Estimates for ideal, clean interfaces

formula & method & remark & work of separation W$_{sep}$ [J/m^2] \\
\hline
ZrTe$_3$(001)/Zr$_3$Te(110) junction & ML-estimated r2SCAN+rVV10 & - & 2.5 \\
Ti$_2$AlN(10$\bar{1}$0)/V$_3$S(110) junction & ML-estimated r2SCAN+rVV10 & - & 1.9 \\
KI(100)/hexagonal CdS(10$\bar{1}$0) junction & ML-estimated r2SCAN+rVV10 & - & 0.3 \\
Zr(10$\bar{1}$0)/LuRh$_2$(110) junction & ML-estimated r2SCAN+rVV10 & - & 4.4 \\
TlCl(110)/MgH$_2$(100) junction & ML-estimated r2SCAN+rVV10 & - & 0.3 \\
NbO(100)/Zr$_3$Te(110) junction & ML-estimated r2SCAN+rVV10 & - & 3.4 \\
P-3m1 SiTe2(10-10) on I-42d CuBS2(101) & ML-estimated r2SCAN+rVV10 & this method failed a lab check: work of separation & 0.6 \\
Pd(001)–ZnO(11$\bar{2}$0) (wurtzite structure) interface & ML-estimated r2SCAN+rVV10 & this method failed a lab check: a work of adhesion's change between two substrates & 1.5 \\
LaMg$_2$(110)/Tb(0001) junction & ML-estimated r2SCAN+rVV10 & - & 2.1 \\
Au(001)–ZrSi(111) (FeB structure) interface & ML-estimated r2SCAN+rVV10 & this method has passed no lab check, and failed one on pairs that react & 2.8 \\
SbI$_3$(01$\bar{1}$2)/wurtzite CuI(0001)B junction & ML-estimated r2SCAN+rVV10 & - & 0.2 \\
Ag(111)/Co$_2$MnAl(111) junction & ML-estimated r2SCAN+rVV10 & - & 2.8 \\